tetragonal Li7O3 (space group P4/nmm), (101)-oriented surface by ML-r2SCAN meta-GGA -> work function 2.40 eV
Y3Te2O2 (space group C2/m), (31-1) surface by ML-r2SCAN meta-GGA -> work function 2.82 eV
orthorhombic BaMg3Rh2 (space group Cmcm), (131)-oriented surface by ML-r2SCAN meta-GGA -> work function 3.13 eV
orthorhombic HoAuGa2 (space group Cmcm), (021)-oriented surface by ML-r2SCAN meta-GGA -> work function 3.62 eV